Estimates, from a fitted model

Columns: ML-estimated highest Γ-point phonon frequency [cm⁻¹]; ML-estimated Debye characteristic temperature [K]
KCuN2: 1600, 270
Nb0.31Fe0.69PbO3: 710, 310
GaAs0.45P0.55: 370, 390
Bi2CuS4: 310, 190
SmCa7O12: 730, 480
Rb2Ag3PbCl9: 270, 140
V3Pb5BrO12: 940, 230
Ni0.94Fe0.06Se: 240, 290
Y5Ge0.3Sb2.7: 210, 270
K3Rb8Dy3Zn2F24: 500, 280
Mn2.6Fe0.4O4: 670, 480
Ti3V2N4: 620, 730
Sr3CrO6: 860, 340
CrFe3O6: 690, 590
ZnSb0.94As0.06: 210, 250
Cs2WO1.09Cl4.91: 760, 130